Surrogate-model predictions

The complex formed by a vanadium interstitial defect and a substitutional P impurity at the Si site in zinc-blende Si0.5Ge0.5 (long-range-ordered alloy) was studied in ML-predicted HSE06, where its binding energy for neutral pair from neutral constituents (energy cost of separating the pair) equals 0.51 eV.

Within ML-HSE06, the C_i defect with C on the O sublattice as its nearest neighbour in θ-Al2O3 is found to have a binding energy evaluated at the conduction band's bottom of -0.81 eV.

Within surrogate HSE06, La substituting for Hf next to a F_i interstitial in monoclinic HfO2 (P21/c) is found to have a binding energy (positive if they attract) (La_Hf(0) + F_i(0) → La_Hf–F_i(0)) of 1.79 eV.

The nearest-neighbour configuration of one Li atom in an interstitial position and interstitial Fe in InGaZnO4 (P2/m) (an ordered alloy) was studied in ML-HSE06, where its binding energy (positive if they attract) (Fe_i(+1) + Li_i(+1) → Fe_i–Li_i(+2)) equals -0.22 eV.

The nearest-neighbour pair of one Re atom in place of a host Hf atom and the Cu-on-Zr substitution in Hf0.5Zr0.5O2 in hafnia's polar orthorhombic form, with Hf and Zr in alternate (001) planes was studied in surrogate HSE06, where its defect-pair binding energy for Cu_Zr(-3) + Re_Hf(-1) → Cu_Zr–Re_Hf(-4) equals -0.06 eV.

Substitutional Sc on the Zn site in the first coordination shell of P occupying one Zn site in zincite (ZnO) was studied in ML-HSE06 (remark: shallow levels aren't counted), where its +4/+2 level relative to the VBM equals 1.27 eV.

Within estimated HSE06, a nearest-neighbor pair of interstitial O and a Cu_Ga substitution in zinc-blende GaAs is found to have a binding energy of the pair in charge state -2 of 0.03 eV.

The Be_Si-Ga_Si complex in 3C-SiC was studied in ML-HSE06 (remark: shallow levels aren't counted), where its thermodynamic charge transition level (0/-1) from the valence band equals 0.37 eV.